Surrogate-model predictions for real and hypothetical materials.

Task: estimate the ML-DFT (r2SCAN) result for CuNi₁₃Sn₇Ta₇Zn₅ [F-43m].
Answer: ΔHf -0.24 eV atom⁻¹